Properties predicted by machine learning for materials that may not exist (not simulated directly):

At the ML-DFT-HSE06 level, triclinic MgSi₂Sb₂(PO₄)₄ (space group P1̄) shows an estimated band gap of 4.9 eV.
According to ML-r2SCAN with HSE06 band edges, a Se interstitial (Seᵢ) in tetragonal Li₈N₂Se (space group I4₁md) (remark: further charges may be stable) has a transition level above valence band (0/-1) of 1.9 eV.